Neural-network predictions for materials that may not exist (not first-principles results).

compound  functional  remark  work of separation [J m⁻²]
Fd-3m ScNi2(111) on Fm-3m Pt(111)  ML-r2SCAN+rVV10  this method failed a lab check  5.34
film of face-centered cubic Ag(111) on SiO2(101) [I-42d]  ML-r2SCAN+rVV10  this method failed a lab check  1.56
film of cubic LaRh2(111) on rhombohedral B(01-12)  ML-r2SCAN+rVV10  this method failed a lab check  3.49
film of monoclinic Ni5Ge3(100) on α-Ta(110)  ML-r2SCAN+rVV10  this method failed a lab check  4.57
film of tetragonal NiF2(100) on cubic PbSe(110)  ML-r2SCAN+rVV10  this method failed a lab check  0.57
Fm-3m Pt(111) on Im-3m W(100)  ML-r2SCAN+rVV10  this method failed a lab check  5.76
C2/m Al2O3(100) on Pmc21 AlGaN2(010) [wurtzite (10-10)]  ML-r2SCAN+rVV10  this method failed a lab check  0.94
film of tetragonal SnO2(100) on 4H SiC(11-20)  ML-r2SCAN+rVV10  this method failed a lab check  3.04
film of hexagonal Ta4AlC3(0001) on cubic LaZn(110)  ML-r2SCAN+rVV10  this method failed a lab check  3.07
Fdd2 Ba3P4(110) on Fd-3m Ge(111)  ML-r2SCAN+rVV10  this method failed a lab check  1.21
film of rhombohedral NdAlO3(10-14) on tetragonal BaMoO4(101)  ML-r2SCAN+rVV10  this method failed a lab check  0.85
R-3c LaCuO3(10-14) on Fm-3m RbCl(100), fit 2  ML-r2SCAN+rVV10  this method failed a lab check  0.44
film of rhombohedral MgTiO3(01-12) on α-Al(111)  ML-r2SCAN+rVV10  this method failed a lab check  1.41
film of β-PbF2(111) on orthorhombic CaSO4(100)  ML-r2SCAN+rVV10  this method failed a lab check  0.59
film of trigonal Ge2As2Te5(0001) on orthorhombic RuGa2(111)  ML-r2SCAN+rVV10  this method failed a lab check  1.07
film of trigonal TiS2(0001) on cubic InP(100), fit 2  ML-r2SCAN+rVV10  this method failed a lab check  0.59